crystal & symmetry & theory & highest plasma frequency [eV] \\
\hline
tetragonal TiV$_2$ReHg$_2$ & P4/nmm & ML-r2SCAN meta-GGA & 3.78 \\